# Output of a DFT surrogate for possibly hypothetical materials (not first-principles results)

Crystal; Symmetry; Functional; Remark; Result
amorphous SnInSiOx (Sn:In:Si = 67:24:9); -; ML-r²SCAN+rVV10; a learned potential made the glass; Young's modulus 117 GPa
IrCu4Pd5; P4/mmm; ML-r²SCAN; -; shear elastic modulus 58 GPa